Rough figures, taken from calculations and perturbed at random

With approximate HSE, we obtain for Hᵢ-Y(Zr) in monoclinic ordered Hf₀.₅Zr₀.₅O₂ (#7) (atomically ordered alloy) an Eb for (Y(Zr)–Hᵢ)× formed from Y(Zr)′ + Hᵢ• (positive means attraction) of -0.03 eV.